Estimates, from a fitted model

Columns: ML-estimated band gap [eV]; ML-estimated bulk modulus [GPa]; ML-estimated thermal conductivity [W/(m K)]; ML-estimated θ_D [K]
Ag3NBr0.31I0.69 = 1.0, 57, 0.52, 160
Fe4Ge2Mn13O28Sb2 = 2.2, 148, 3.44, 480
orthorhombic Ag5AsS4 (Cmc21) = 1.5, 41.0, 0.258, 160
Al4HgS12Se4Y6 = 2.6, 59, 1.14, 270
Ba4Bi3ClO8 = 3.1, 42.0, 1.09, 210
Ag2S4Zn3 = 2.4, 63, 1.11, 260
B9NaO15Pb = 4.3, 61, 2.96, 490
Co6Ge3S12Te2Zn2 = 1.2, 61, 2.65, 310
Sr0.0005Ca0.0095ScCuO2 = 3.9, 146, 6.0, 450
O8RbS2Sb = 4.6, 22.8, 1.49, 250
CdGeLi2Se4 = 2.2, 40.8, 2.06, 230
V4LiAgO11 = 1.9, 73, 1.62, 400
IrO7V2 = 0.9, 73, 5.1, 340
Ba2S5Y2 = 3.0, 56, 1.42, 280
Mg0.42Mn0.58SiN2 = 3.7, 184, 10.4, 750
La2MgO6Zr = 5.2, 141, 3.55, 470
Ge2MgNa2O6 = 5.0, 71, 3.31, 450
Co(GeP)3 = 0.9, 100, 5.4, 470
CaO5Zr2 = 5.2, 150, 4.06, 560
SrHf0.31Ti0.69O3 = 3.3, 161, 4.73, 490
Se2AgBiO8 = 2.9, 70, 1.01, 270
Al0.3AgSn0.7Se2 = 1.2, 42.1, 0.332, 160
Sn0.99Y0.01O2 = 3.9, 210, 76, 550
K2O6TeZr = 3.7, 149, 6.4, 600
Se0.99S0.01 = 1.9, 14.2, 1.29, 150
CeClTe = 1.6, 57, 1.24, 230
Ga0.64In0.36As0.113Sb0.887 = 0.44, 56, 4.21, 240
DyIO2Sr = 4.7, 57, 2.15, 240
Tl4MnI6 = 2.7, 17.0, 0.328, 100
CClCsO3Pb = 4.0, 25.2, 0.80, 190
ClLaO4Sm2 = 4.6, 86, 2.57, 330
Ag2Se0.9S0.1 = 0.49, 63, 0.255, 150